Machine-learning estimates, not calculations

* SiGe, ordered as zinc blende (the real alloy is random), S replacing a Si atom paired with an extra, interstitial F atom: ML-predicted HSE06 (remark: shallow levels aren't counted) distance of the +1/0 level below the conduction band 0.28 eV
* wurtzite GaN, Ba substituting for Ga paired with a missing N atom: ML-HSE06 binding energy (positive if they attract) (Fermi level at the conduction band's bottom) 2 eV
* α-Al2O3, substitutional Sn on the Al sublattice beside a Re atom occupying an Al site: estimated HSE06 (remark: shallow levels aren't counted) depth of the +4/+3 level below the CBM 7.46 eV
* 4H-SiC, In replacing a Si atom paired with Te replacing a C atom: ML-HSE06 complex binding energy with E_F at mid-gap 1.08 eV
* quartz (SiO2) [P3221], Ga on Si's site next to Nb on Si's site: ML-estimated HSE06 binding energy for E_F pinned at the conduction band's bottom -0.74 eV
* ZnSe, Fe_Zn-V_Zn pair with charge -1, zinc-blende: surrogate r2SCAN migration enthalpy 1.36 eV
* monoclinic HfO2, N_O-V_O pair: estimated HSE06 (remark: shallow levels aren't counted) transition level above valence band (0/-1) 4.38 eV
* rock-salt MgO, F on O's site next to a vacancy of Mg: estimated HSE06 binding energy (positive if they attract) (Fermi level at the conduction band's bottom) 1.36 eV
* wurtzite BeO [P63mc], interstitial Li next to interstitial vanadium (V, which isn't a vacancy): ML-predicted HSE06 (remark: shallow levels aren't counted) (4+/3+) thermodynamic transition level above the valence band edge 2.01 eV
* beta-trisilicon tetranitride, pair made of substitutional O on the N site and a vanadium interstitial defect: ML-predicted HSE06 hybrid DFT (remark: shallow levels aren't counted) E$_{CBM}$ - E(−/2−) 1.24 eV
* monoclinic Ga2O3, nearest-neighbor pair of an extra, interstitial Li atom and a F_O substitution: estimated HSE06 binding energy (Fermi level at mid-gap) -0.39 eV
* YOF, Fe_Y with a neighbouring V_Y in the -4 charge state, rhombohedral: surrogate HSE06 migration barrier 2.76 eV